None of the values below was calculated or measured; each is a machine-learned estimate of what the named method would yield. Some random noise has been added.

We report the surrogate DFT (r2SCAN) relaxed separation energy per unit area for the Tl(0001)-on-anti-rutile-type Ti2N(110) interface carrying 5.7 atoms of P per square nanometre (remark: not checked against measurements) as about 1.1 J m-2.
Our surrogate DFT (r2SCAN) estimate of the interfacial work of separation (both surfaces relaxed, impurity retained by the one that binds it more strongly) for the interface between Ag(111) and spinel-type MgAl2O4(001) containing H at a coverage of 0.59 ML (remark: not checked against measurements) is 0.24 J m-2.
Modelling the Pt(111)/rhenium trioxide-type ReO3(110) interface with 6.3 atoms of C per square nanometre (remark: not checked against measurements) with surrogate DFT (r2SCAN), one finds that the relaxed separation energy per unit area is about 0.3 J m-2.
The surrogate r2SCAN+rVV10 relaxed adhesion energy (work per area to split the interface, minimized over which surface keeps the impurity) for Au(111) bonded to rutile-type SnO2(110) with S at 1/2 monolayer coverage in between (remark: this method failed a lab check: a work of adhesion's change between two substrates) is about 0.6 J m-2.
The surrogate r2SCAN+rVV10 data give the relaxed film-substrate work of separation for a film of Ta(110) on M′-fergusonite-type YTaO4(010) with Mn at a dose of 9.3e14 cm^-2 at the interface (remark: this method failed a lab check: a work of adhesion's change between two substrates) as 1.7 J m-2.
The surrogate DFT (r2SCAN) value of the work of separation after relaxation for an overlayer of W(110) on anti-rutile-type Ti2N(111) with 13.5 atoms of H per square nanometre at the buried interface (remark: not checked against measurements) is about 2.5 J m-2.
Next is the In(101)/fluorite-type CeO2(111) interface after the addition of 5.6e14 N atoms per square centimetre (remark: not checked against measurements), where surrogate DFT (r2SCAN) puts the work of adhesion (energy per area to part the interface into relaxed surfaces, leaving the impurity where the energy is lower) at 0.8 J m-2.
Turning to Ir(111) in contact with β-YF3-type YF3(111) across an interface containing 5.0 B atoms per square nanometre (remark: this method failed a lab check: a work of adhesion's change between two substrates), the surrogate r2SCAN+rVV10 impurity-modified work of separation amounts to 0.82 J m-2.
The surrogate r2SCAN+rVV10 data give the separation energy per unit area (after relaxation, impurity kept on the side that minimizes the energy) for the TiN(001)/rock salt-type HfC(001) boundary decorated with 11.7 atoms of Mn per square nanometre (remark: this method has passed no lab check, and failed one on pairs that react) as 4.1 J m-2.
The table lists the surrogate r2SCAN+rVV10 relaxed separation work (lower of the values for leaving the impurity on the film or on the substrate) for Rh(001)/lithium niobate-type LiNbO3(11-20) with 8.6 atoms/nm² of Mg between film and substrate (remark: this method failed a lab check: a work of adhesion's change between two substrates) as about 1.91 J m-2.
[surrogate DFT (r2SCAN)] The relaxed separation work for Ta-terminated TaN(0001) (tungsten carbide type) coated with Cr(110), with O at 0.17 monolayer coverage at the boundary (remark: not checked against measurements) is 5.1 J m-2.
Result for the NiAl(110)/N-terminated TaN(11-21) (ε-TaN type) boundary decorated with a sheet density of 1.3e15 B atoms per cm² (remark: not checked against measurements), surrogate DFT (r2SCAN) level, interfacial work of separation (both surfaces relaxed, impurity retained by the one that binds it more strongly): about 2.9 J m-2.
Applied to the Ni(001)/In2O3(110) (bixbyite type) interface with a sheet density of 9.6e14 F atoms per cm² (remark: this method failed a lab check: a work of adhesion's change between two substrates), surrogate r2SCAN+rVV10 gives the relaxed interfacial work of separation as 0.9 J m-2.
For Re(0001) on TaN-terminated TaN(11-21) (ε-TaN type) with N at 3.8 atoms per nm² where the two meet (remark: this method has passed no lab check, and failed one on pairs that react), the relaxed adhesion energy (work per area to split the interface, minimized over which surface keeps the impurity) expected from surrogate r2SCAN+rVV10 is 3.50 J m-2.
The short answer is that the surrogate r2SCAN+rVV10 work of separation (relaxed, with the impurity staying on whichever surface gives the lower energy) for an interface holding 0.67 ML of Ti between Ir(001) and Ga2O3(100) (β-gallia type) (remark: this method failed a lab check: a work of adhesion's change between two substrates) is 2.59 J m-2.
System: Al(001) on Ga2O3(010) (β-gallia type) with 8.0 Mg atoms per square nanometre between them (remark: this method failed a lab check: a work of adhesion's change between two substrates); functional: surrogate r2SCAN+rVV10; work of separation (relaxed, with the impurity staying on whichever surface gives the lower energy): about 1.7 J m-2.
For Au(001)/bixbyite-type Sc2O3(110) with Cl at an areal density of 6.6 nm^-2 between film and substrate (remark: not checked against measurements), we find the surrogate DFT (r2SCAN) relaxed work of separation to be 0.69 J m-2.
For reference, the surrogate DFT (r2SCAN) relaxed adhesion energy (work per area to split the interface, minimized over which surface keeps the impurity) for the interface between V(110) and ZrO2(110) (polar orthorhombic hafnia type) containing 8.1 Mg atoms per square nanometre (remark: not checked against measurements) is about 1.4 J m-2.
